Predictions of a model fitted to DFT for known or invented materials:

BaAgTeF (P4/nmm), Gd incorporated on the Ag sublattice by ML-DD-RSH-CAM (remark: further charges may be stable; 4f levels left out) => transition level above valence band (+1/0) 2.3 eV
ScSbSe4 (P21/c), H interstitial defect by ML-DD-RSH-CAM (remark: further charges may be stable) => transition level above valence band (+1/0) 0.9 eV
MgHf2O5 (Cmcm), Nb on Hf's site by ML-r2SCAN with HSE06 band edges (remark: further charges may be stable) => transition level above valence band (+1/0) 4.1 eV
ZrSiO4 (I41/amd), N on O's site by ML-DFT (r2SCAN) (remark: further charges may be stable) => transition level above valence band (+1/0) 1.2 eV
Hf2ON2 (P1), F incorporated on the O sublattice by ML-r2SCAN with HSE06 band edges (remark: further charges may be stable) => transition level above valence band (+1/0) 3.1 eV
Rb4ThMo4O16 (C2/c), Nb incorporated on the Th sublattice by ML-hybrid DFT (HSE06) (remark: further charges may be stable) => transition level above valence band (+1/0) 3.5 eV
Ba3VSe5 (Pnma), Se on Ba's site by ML-r2SCAN with HSE06 band edges (remark: further charges may be stable) => transition level above valence band (+1/0) 0.3 eV
cubic dimagnesium silicide, Nb incorporated on the Si sublattice by ML-hybrid DFT (HSE06) (remark: further charges may be stable) => transition level above valence band (+1/0) 0.3 eV
MgAl2CdSi2As6 (I-42d), As vacancy by ML-r2SCAN with HSE06 band edges (remark: further charges may be stable) => transition level above valence band (+1/0) 0.7 eV
NdOF (R-3m), F vacancy by ML-r2SCAN with HSE06 band edges (remark: further charges may be stable; 4f levels left out) => transition level above valence band (+1/0) 4.7 eV
MgSi2O5 (Cmcm), Si interstitial by ML-hybrid DFT (HSE06) (remark: further charges may be stable) => transition level above valence band (+1/0) 5.2 eV
yttrium orthotantalate (C2/c), Ta interstitial by ML-r2SCAN with HSE06 band edges (remark: further charges may be stable) => transition level above valence band (+1/0) 4.4 eV
RaSc2Si3O10 (P21/m), Ra vacancy defect by ML-hybrid DFT (HSE06) (remark: further charges may be stable) => transition level above valence band (+1/0) 0.7 eV
C2H10MgN8O4 (P21/c), O interstitial by ML-r2SCAN with HSE06 band edges (remark: further charges may be stable) => transition level above valence band (+1/0) 0.8 eV
Be2Si2As3P (C2), Si vacancy by ML-r2SCAN with HSE06 band edges (remark: further charges may be stable) => transition level above valence band (+1/0) 0.5 eV
Mg3BiGaO6 (R3m), Bi-on-Mg antisite defect by ML-r2SCAN with HSE06 band edges (remark: further charges may be stable) => transition level above valence band (+1/0) 2.3 eV